Estimated by a model fitted to DFT

ML-HSE gives the C vacancy adjacent to the Cr interstitial in 4H-carborundum (P6<sub>3</sub>mc) (remark: shallow levels aren't counted) a (2+/+) defect level above the top of the valence band of 0.9 eV.